Approximate values from a learned model for known or invented materials:

Formula  Space group  System  Theory  Remark  Result
non-crystalline La₀.₄₂Hf₀.₃₁Zr₀.₂₇O₁.₇₉  -  -  ML-r2SCAN+rVV10  a learned potential made the glass  Young's modulus 109 GPa
Ba₃Ag₄Ge₄  Immm, no. 71  neutral missing germanium atom (V(Ge)), at the Ge-rich extreme  ML-r²SCAN  -  formation enthalpy 1.2 eV
(20-1)-oriented Bi₂HgS₄ surface  C2/m, no. 12  from the bulk band edges  ML-HSE06  -  valence band maximum below the vacuum level 5.9 eV
TiC(100) (Fm-3m)/InAs(110) (F-43m) interface  -  -  ML-r2SCAN+rVV10 with HSE06 band edges  this method failed a lab check  Schottky barrier to the conduction band -0.4 eV